Surrogate-model predictions for materials that may not exist.

formula	space group	functional	Poisson's ratio (μ)
La4MnSe7	C2/m	ML-r²SCAN+rVV10	0.312